Calculated results with some random noise added

{"compound": "monoclinic HfO2", "system": "nearest-neighbor pair of an extra, interstitial N atom and Si on the Hf site", "method": "approximate HSE06", "remark": "N_i can rearrange into a lower defect", "binding energy (positive if they attract) (Fermi level at the host's own trapped hole's level) [eV]": 2.66}
{"compound": "rhombohedral LaAlO3", "system": "vacancy on the O sublattice with an empty O lattice site as its nearest neighbour", "method": "approximate HSE06", "binding energy evaluated at the valence band's top [eV]": -0.06}